ML estimates for real and hypothetical materials.

ML-r²SCAN+U run on BaY2NiO5 [Immm] finished: electron effective mass = 0.81 m_0
ML-r2SCAN meta-GGA run on MgNi₃O₄ [P6₃mc] finished: electron effective mass = 1.82 m_0
ML-r²SCAN+rVV10 run on RbAuTe₄ [C2/c] finished: electron effective mass = 0.35 m_0
ML-r²SCAN+U run on Sr₂VCrO₆ [Cmme] finished: electron effective mass = 1.17 m_0
ML-r²SCAN+rVV10 run on Pa₂TaAsO₁₀ [P2₁] finished: electron effective mass = 11.0 m_0
ML-r2SCAN meta-GGA run on K2Np2(PO4)F7 [P21/c] finished: electron effective mass = 35 m_0
ML-r²SCAN+rVV10 run on Cd₆AsPI₆ [P2₁] finished: electron effective mass = 0.201 m_0
ML-r2SCAN meta-GGA run on Ti2Pd2InBi [I-42d] finished: electron effective mass = 1.11 m_0
ML-r²SCAN+rVV10, without spin-orbit coupling, over all directions run on La₉In₅S₂₁ [R3] finished: electron effective mass = 2.23 m_0
ML-r2SCAN meta-GGA run on CaHg3MoW3O16 [C2/m] finished: electron effective mass = 1.68 m_0
ML-r2SCAN meta-GGA run on Dy₅W(BO₃)₆ [Pm] finished: electron effective mass = 2.41 m_0
ML-r²SCAN+rVV10 run on Ca₃BiP [Pm3̄m] finished: electron effective mass = 0.206 m_0
ML-r²SCAN+rVV10 run on BeGeN2 [P3m1] finished: electron effective mass = 0.32 m_0
ML-r2SCAN meta-GGA run on CuAgSb₂S₅ [Cmc2₁] finished: electron effective mass = 0.66 m_0
ML-r²SCAN+U run on Ba₂LaUO₆ [Cmm2] finished: electron effective mass = 3.2 m_0
ML-r²SCAN+rVV10 run on C₅H₅CdCl₃N₄ [P2₁/c] finished: electron effective mass = 6.7 m_0
ML-r2SCAN meta-GGA run on UOF [Pmmn] finished: electron effective mass = 1.56 m_0
ML-r²SCAN+rVV10 run on C₁₂H₁₆N₂O [P1̄] finished: electron effective mass = 5.6 m_0
ML-r2SCAN meta-GGA run on K9Y2Ag5F20 [Pmn21] finished: electron effective mass = 0.72 m_0
ML-r²SCAN+rVV10 run on Lu3AlO6 [R-3] finished: electron effective mass = 0.43 m_0
ML-r2SCAN meta-GGA run on AgZn₃NpO₆ [R3̄c] finished: electron effective mass = 9.4 m_0
ML-r2SCAN meta-GGA run on Sr₂Zn₆SnGeN₈ [P1] finished: electron effective mass = 0.190 m_0
ML-r²SCAN+rVV10 run on Ag₄Hg₄TeS₃I₄ [P2₁2₁2₁] finished: electron effective mass = 0.266 m_0
ML-r²SCAN+rVV10, without spin-orbit coupling, over all directions run on Mg₃SSe₂ [Cmc2₁] finished: electron effective mass = 0.240 m_0
ML-r²SCAN+U run on Li₂Ti₄Fe₂Bi₅O₁₉ [P2₁] finished: electron effective mass = 11.6 m_0
ML-r2SCAN meta-GGA run on PbTa2O6 [P-31m] finished: electron effective mass = 1.32 m_0
ML-r²SCAN, without spin-orbit coupling, over all directions run on C₅H₄CuN₃O [Pnma] finished: electron effective mass = 4.2 m_0
ML-r²SCAN+rVV10 run on zinc orthoborate (Zn₃(BO₃)₂) [Pnnm] finished: electron effective mass = 0.41 m_0
ML-r2SCAN meta-GGA run on Ca₂SrV₂O₈ [R3̄m] finished: electron effective mass = 2.77 m_0
ML-r²SCAN+U run on AlCrW₂O₈ [P2/c] finished: electron effective mass = 4.1 m_0
ML-r2SCAN meta-GGA run on LaGa₂N₃ [Cmc2₁] finished: electron effective mass = 0.45 m_0
ML-r2SCAN meta-GGA run on K₂RbNaN₄O₁₂ [P4] finished: electron effective mass = 4.7 m_0